# Estimates from a network trained on simulations for materials that may not exist

Within ML-r²SCAN, RbNaSn2F6 [R3] is found to have an estimated direct gap Eg^dir of 4.48 eV. CuRa2AlTe4 [I-42m] was studied in ML-HSE, where its optical reflectivity at photon energies below Eg equals 0.197. Y2MgMnSi7 [Pc] was studied in ML-r²SCAN, where its visible transmittance T_vis at a film thickness of 10 nm equals 19.4 %. Within ML-r²SCAN, BaRaZr2F12 [C2/c] is found to have a conduction-band Fröhlich electron–phonon coupling constant of 16.8. Within ML-r²SCAN, tetragonal SbCs3S4 [I-42m] is found to have a width of the widest forbidden frequency range between phonon bands of 148 1/cm. Within ML-r²SCAN, orthorhombic LuNi [Cmcm] is found to have a mean imaginary part of the interband dielectric function from 800 to 2500 nm of 33.6. Within ML-r²SCAN, rhombohedral Cu2Cd3TiS8 [R-3m] is found to have a specific heat at constant volume at 298 K of 0.422 J/(g K). The (001) surface plane of tetragonal ordered Ba0.8Ca0.2Te [I4/mmm] was studied in ML-r2SCAN+rVV10, where its mean of the two principal surface stresses (tension positive) equals 0.41 N/m. Within ML-r2SCAN shifted to the HSE06 gap with spin–orbit coupling, RbSiO2(OH) [P-1] is found to have a refractive index at a wavelength of 589 nm of 1.55. Within ML-r²SCAN, cubic HfNbMoZn [F-43m] is found to have an imaginary part of the interband dielectric function at 0.5 eV of 62. tetragonal SrAgZnIn2 [I-4m2] was studied in ML-r²SCAN, where its R(450 nm) equals 52.1 %. trigonal Zn2AgH12IrRuO2 [P-3m1] was studied in ML-r2SCAN shifted to the HSE06 gap, where its ordinary index no at 589 nm (E ⊥ c) equals 2.13. tetragonal Nb2RuRh11W4 [P4/mmm] was studied in ML-r²SCAN, where its minimum principal-axis bare plasma energy ħω_p,min equals 3.99 eV. trigonal InRuMo [P3m1] was studied in ML-revTPSS, where its D(EF) equals 0.73 per eV per atom. Within ML-r2SCAN+rVV10, RbInI3 [R-3] is found to have a density of 4.35 g/cm3. Within ML-r2SCAN+rVV10, La4TlS3 [Pmmm] is found to have a ρ0λ along the best axis of 19.3 ×10⁻¹⁶ Ω m². Within ML-r²SCAN, Zr6Zn3Os2Ru [Fm-3m] is found to have an imaginary part of the interband dielectric function at 1.5 eV of 28.0. Within ML-r2SCAN+rVV10, orthorhombic MgH8C4N10O2 [P222] is found to have an energy offset between the first and second valence bands of 0.001 eV. Within ML-r2SCAN+rVV10 and r2SCAN, Ba4Ga2Bi2Se5S5 [P1] is found to have a sum of IR intensities of 5794 km/mol. orthorhombic Ba3BPS7 [Pnma] was studied in ML-r2SCAN+rVV10, where its phonon free energy Fph(600 K) equals -134 meV atom⁻¹. Within ML-r²SCAN, cubic Pd3ZnO [Pm-3m] is found to have a shear-wave speed cs of 2.10 km s⁻¹. Within ML-r2SCAN with spin–orbit coupling, rhombohedral LaCuF6 [R-3] is found to have a conduction-band spin-splitting constant α of 0.0000 eV Å. Within ML-r2SCAN shifted to the HSE06 gap with spin–orbit coupling, orthorhombic Mn3Te2Cl4 [Pnnm] is found to have a refractive index in the long-wavelength limit of 2.46. Within ML-r2SCAN with spin–orbit coupling, rhombohedral tin sesquioxide [R-3] is found to have a hole-band spin splitting of 0.00 meV. trigonal ordered Ca0.5Sr0.5AuGa [P-3m1] was studied in ML-r²SCAN, where its single-crystal elastic constant C13 equals 34 GPa. rhombohedral Co2TaAsO6 [R-3] was studied in ML-r2SCAN+U shifted to the HSE06 gap, where its refractive index at a wavelength of 589 nm equals 2.27. Within ML-r²SCAN, Ti2Al12GaFe3Ni2 [R-3m] is found to have an imaginary part of the interband dielectric function at 2 eV of 22.8. Within ML-r2SCAN+rVV10, the hafnium tritelluride (001)/rubidium auride (110) interface is found to have a closest atomic contact across the interface of 3.35 Å. Within ML-r2SCAN+rVV10 shifted to the HSE06 gap, Ga2TeSeBr2 [Cm] is found to have an optical absorption edge at 10 μm⁻¹ (direct transitions only) of 3.58 eV. monoclinic Sr2GaSc3S8 [P21] was studied in ML-r2SCAN+U shifted to the HSE06 gap, where its optical absorption edge at 10 μm⁻¹ (direct transitions only) equals 3.64 eV. monoclinic ZrScSi2As2 [Cm] was studied in ML-r²SCAN, where its imaginary part of the interband dielectric function at 0.75 eV equals 22.2. cubic ordered ScSb0.125As0.875 [F-43m] was studied in ML-r²SCAN, where its maximum polar-mode LO frequency ωLO equals 297 1/cm.